## amorphous Ti68Zr22Hf10 oxide
ML-r2SCAN+rVV10 results
remark: a learned potential made the glass
Young's modulus: 131 GPa

## amorphous (HfO2)0.63(SiO2)0.19(SrO)0.18
ML-r2SCAN+rVV10 results
remark: a learned potential made the glass
Young's modulus: 106 GPa

## amorphous In49Sb14Te18Se19
ML-r2SCAN+rVV10 results
remark: a learned potential made the glass
Young's modulus: 35.5 GPa

## amorphous (Al2O3)0.306(Nb2O5)0.306(SiO2)0.387
ML-r2SCAN+rVV10 results
remark: a learned potential made the glass
Young's modulus: 82 GPa

## amorphous Ge0.68La0.32O1.293N0.365
ML-r2SCAN+rVV10 results
remark: a learned potential made the glass
Young's modulus: 82 GPa

## amorphous (PbO)0.79(SiO2)0.21
ML-r2SCAN+rVV10 results
remark: a learned potential made the glass
Young's modulus: 34.1 GPa

## amorphous (Al2O3)0.282(CaO)0.462(SiO2)0.256
ML-r2SCAN+rVV10 results
remark: a learned potential made the glass
Young's modulus: 89 GPa

## amorphous Sn56Al24W20 oxide
ML-r2SCAN+rVV10 results
remark: a learned potential made the glass
Young's modulus: 110 GPa

## amorphous Hf49Al32Fe19 oxide
ML-r2SCAN+rVV10 results
remark: a learned potential made the glass
Young's modulus: 142 GPa

## amorphous Ti60H40 at 1.337 g/cm³
ML-r2SCAN+rVV10 results
remark: a learned potential made the glass
Young's modulus: 81 GPa

## amorphous Nb15Te16Se69
ML-r2SCAN+rVV10 results
remark: a learned potential made the glass
Young's modulus: 18.7 GPa

## amorphous Ni42Nb17Si41
ML-DFT (r2SCAN) results
remark: a learned potential made the glass; the modulus is about 15% above a fully relaxed glass's
Young's modulus: 165 GPa

## amorphous (Ta2O5)0.6(SiO2)0.4
ML-r2SCAN+rVV10 results
remark: a learned potential made the glass
Young's modulus: 83 GPa

## amorphous (Sc2O3)0.609(B2O3)0.155(CaO)0.182(Al2O3)0.055
ML-r2SCAN+rVV10 results
remark: a learned potential made the glass
Young's modulus: 116 GPa

## amorphous (GeO2)0.919(K2O)0.081
ML-r2SCAN+rVV10 results
remark: a learned potential made the glass
Young's modulus: 44.2 GPa

## W79Nb7C14 glass
ML-DFT (r2SCAN) results
remark: a learned potential made the glass; the modulus is about 15% above a fully relaxed glass's
Young's modulus: 234 GPa

## amorphous B82N18 (density 2.450 g/cm³)
ML-r2SCAN+rVV10 results
remark: a learned potential made the glass
Young's modulus: 342 GPa

## amorphous (ZrO2)0.573(TeO2)0.281(TiO2)0.104(Nb2O5)0.042
ML-r2SCAN+rVV10 results
remark: a learned potential made the glass
Young's modulus: 92 GPa

## amorphous La53O6H41 (density 1.896 g/cm³)
ML-r2SCAN+rVV10 results
remark: a learned potential made the glass
Young's modulus: 41.4 GPa

## amorphous C84H6Si6N4 at 2.760 g/cm³
ML-r2SCAN+rVV10 results
remark: a learned potential made the glass
Young's modulus: 426 GPa

## Co53Fe36Y11 glass
ML-DFT (r2SCAN) results
remark: a learned potential made the glass; the modulus is about 15% above a fully relaxed glass's
Young's modulus: 121 GPa

## Ni61Zr20Si19 glass
ML-DFT (r2SCAN) results
remark: a learned potential made the glass; the modulus is about 15% above a fully relaxed glass's
Young's modulus: 132 GPa

## amorphous (SiO2)0.571(ZrO2)0.37(B2O3)0.058
ML-r2SCAN+rVV10 results
remark: a learned potential made the glass
Young's modulus: 71 GPa

## amorphous (SiO2)0.649(K2O)0.209(B2O3)0.142
ML-r2SCAN+rVV10 results
remark: a learned potential made the glass
Young's modulus: 32.3 GPa

## amorphous (SiO2)0.607(P2O5)0.19(CaO)0.202
ML-r2SCAN+rVV10 results
remark: a learned potential made the glass
Young's modulus: 56 GPa

## amorphous (GeO2)0.73(SiO2)0.27
ML-r2SCAN+rVV10 results
remark: a learned potential made the glass
Young's modulus: 48.7 GPa

## amorphous As51Sb4Ti6Al39
ML-r2SCAN+rVV10 results
remark: a learned potential made the glass
Young's modulus: 64 GPa

## amorphous (HfO2)0.685(Nb2O5)0.124(ZrO2)0.191
ML-r2SCAN+rVV10 results
remark: a learned potential made the glass
Young's modulus: 132 GPa

## amorphous (HfO2)0.7(GeO2)0.17(SiO2)0.13
ML-r2SCAN+rVV10 results
remark: a learned potential made the glass
Young's modulus: 121 GPa

## amorphous Mo67Bi33 oxide
ML-r2SCAN+rVV10 results
remark: a learned potential made the glass
Young's modulus: 42.3 GPa

## amorphous K26In15Se59
ML-r2SCAN+rVV10 results
remark: a learned potential made the glass
Young's modulus: 20.9 GPa

## amorphous (Lu2O3)0.637(B2O3)0.133(SiO2)0.23
ML-r2SCAN+rVV10 results
remark: a learned potential made the glass
Young's modulus: 106 GPa